Machine-learning estimates for possibly hypothetical materials (not calculations)

| Crystal | Functional | Remark | Formation energy per atom (E_form) [eV atom⁻¹] |
|---|---|---|---|
| amorphous Al20Te58S22 | ML-r2SCAN+rVV10 | a learned potential made the glass | -0.35 |
| a-As12S4Se84 | ML-r2SCAN+rVV10 | a learned potential made the glass | 0.07 |